# Values estimated by a neural network for known or invented materials (not calculations)

We ran ML-r2SCAN, from the Fermi surface on Ba4RhPd in C2/c and found that its average plasma frequency is 2.0 eV. We ran ML-r2SCAN+rVV10 on Ba4NbP3F4 in C2/m (remark: without LO-TO splitting) and found that its maximum zone-center phonon frequency (no LO-TO splitting) is 403 cm^-1. When the NaTbP<sub>4</sub>O<sub>12</sub>(110) surface in P2<sub>1</sub>/c, monoclinic (from the bulk band edges) is calculated with ML-DFT-r2SCAN (remark: 4f levels left out), the IP is 8.3 eV. When Ca<sub>5</sub>Te<sub>3</sub>O<sub>14</sub> in Cmme, orthorhombic is calculated with ML-DFT-r2SCAN (remark: without LO-TO splitting), the maximum zone-center phonon frequency (no LO-TO splitting) is 826 cm^-1. We ran ML-DFT-r2SCAN on Be<sub>3</sub>Zn<sub>2</sub> in P4/mbm, tetragonal and found that its electrical resistivity at 300 K is 7 uOhm cm. We ran ML-r2SCAN+rVV10 on an In(101) contact to ML WSSe (S side down) and found that its work per unit area to rigidly separate the interface is 0.4 J/m^2. When CaN<sub>2</sub>I<sub>2</sub> in C2/m, monoclinic is calculated with ML-r2SCAN+rVV10, the estimated energy band gap is 4.5 eV. When amorphous Si–Se (28 at.% Si and 72 at.% Se) is calculated with an ML model of a learned potential, the mass density ρ<sub>m</sub> is 3.2 g/cc. When Cu2ThO4 in P42/nnm (at 300 K) is calculated with ML-r2SCAN+U, the k<sub>L</sub> (no isotope scattering) is 11 W/(m K). We ran ML-DFT-r2SCAN on BaTl<sub>2</sub>Sn<sub>3</sub>Ge<sub>3</sub>Au<sub>5</sub> in C2/m, monoclinic and found that its free-carrier plasma frequency is 3.7 eV. We ran ML-DFT-r2SCAN on Ti<sub>6</sub>AuSn in Pm-3, cubic and found that its shear elastic modulus is 76 GPa. We ran ML-r2SCAN with HSE06 band edges on a film of AuGa on AlGaAs<sub>2</sub>(001) (remark: this method failed a lab check) and found that its n-type Schottky barrier height is 1.1 eV. We ran ML-DFT-r2SCAN on a PbTl/Al<sub>2</sub>O<sub>3</sub> stack (remark: a learned potential made the glass) and found that its unrelaxed W<sub>ad</sub> is 0.2 J/m^2. We ran ML-DFT-r2SCAN on K<sub>3</sub>RbGa<sub>4</sub>O<sub>8</sub> in P2<sub>1</sub>, monoclinic and found that its κ<sub>L</sub> (avg., isotopically pure, 300 K, r2SCAN-BTE) is 1.2 W/(m K). When Mg<sub>6</sub>TiO<sub>8</sub> in Fm-3m, cubic is calculated with ML-DFT-HSE06, the estimated energy band gap is 5.5 eV. When a TaN(110) contact to ML WSSe (S side down) is calculated with ML-r2SCAN+rVV10, the work per unit area to rigidly separate the interface is 1.5 J/m^2. When the Cs<sub>3</sub>HgI<sub>5</sub>(211) surface in Pbca, orthorhombic is calculated with ML-r2SCAN+rVV10, the surface energy γ is 0.2 J/m^2. When Rb<sub>2</sub>ReF<sub>6</sub> in P-3m1, trigonal is calculated with ML-DFT-r2SCAN (remark: without LO-TO splitting), the maximum zone-center phonon frequency (no LO-TO splitting) is 617 cm^-1. We ran ML-r2SCAN+rVV10 on amorphous Ga–Si (68 at.% Ga and 32 at.% Si) (remark: a learned potential made the glass) and found that its elastic modulus (E) is 86 GPa. When a film of Pd<sub>3</sub>P on GaN(000-1) is calculated with ML-r2SCAN with HSE06 band edges (remark: this method failed a lab check), the n-type Schottky barrier height is 1.6 eV. We ran ML-r2SCAN+rVV10 on PbY<sub>2</sub>ThTe<sub>6</sub> in C2/m, monoclinic and found that its formation energy from the elements is -1.3 eV atom⁻¹. We ran ML-r2SCAN+rVV10 with HSE06 band edges on a Tl(0001) contact to ML MoSSe (S side down) (remark: this method failed a lab check) and found that its n-type Schottky barrier height is 0.2 eV. When a cubic LaB<sub>6</sub>(111)/orthorhombic HfGeTe<sub>4</sub>(010) stack is calculated with ML-r2SCAN+rVV10 (remark: this method failed a lab check), the work of interfacial separation is 0.4 J/m^2. We ran ML-DFT-r2SCAN on the Hf<sub>2</sub>Pd<sub>3</sub>Cu<sub>4</sub>(11-1) surface in C2/m, monoclinic and found that its WF is 4.3 eV.